Machine-learning estimates, not calculations

anatase (TiO2), P_O substitution next to tungsten substituting for titanium
functional: ML-HSE06
remark: shallow levels aren't counted
transition level below conduction band (+7/+1): 1.28 eV

4H-SiC, complex of Ti substituting for Si and a Zn atom occupying a C site
functional: ML-predicted HSE06
Fermi-level-dependent binding energy at mid-gap: 0.82 eV

rhombohedral LaAlO3, first-neighbour pair formed by a single Cl atom replacing O and a single Ca atom replacing La
functional: ML-HSE06
binding energy evaluated at mid-gap: 0.49 eV

zinc-blende InP, Mo_In-S_P pair
functional: surrogate HSE06
complex binding energy with E_F at the conduction band's bottom: 0.74 eV

silicon, first-neighbour pair formed by Ga substituting for Si and the Cl_i defect
functional: surrogate HSE06
binding energy (attraction positive) for Ga_Si(-1) + Cl_i(+1) → Ga_Si–Cl_i(0): 0.76 eV

α-quartz GeO2 (P3121), complex of Si at a site normally held by Ge and the Ti_Ge substitutional defect at nearest-neighbour separation
functional: ML-predicted HSE06
remark: shallow levels aren't counted
transition level above valence band (+1/0): 0.42 eV

HfSiO4 (I41/amd), Ga_O-K_i pair
functional: ML-predicted HSE06
remark: shallow levels aren't counted
transition level above valence band (0/-1): 4.85 eV

2H-WS2, Ge_W-N_i complex
functional: estimated HSE06
remark: shallow levels aren't counted
E(0/-1) − E_VBM: 0.33 eV

monoclinic HfO2, Lu_Hf substitutional defect with C at a site normally held by Hf as its nearest neighbour
functional: surrogate HSE06
binding energy for E_F pinned at the host's own trapped hole's level: 0.77 eV

β-Ga2O3, Cu_i defect and one Ge atom in place of a host Ga atom side by side
functional: ML-HSE06
energy lowering upon pairing, Ge_Ga(+1) + Cu_i(+1) → Ge_Ga–Cu_i(+2): -0.31 eV

wurtzite ZnO (P63mc), C on O's site next to F on O's site
functional: ML-estimated HSE06
binding energy in the neutral charge state: 1.13 eV

corundum (Al2O3), nearest-neighbor pair of a Cl interstitial and B at an Al site
functional: estimated HSE06
remark: shallow levels aren't counted
transition level above valence band (-1/-3): 7.58 eV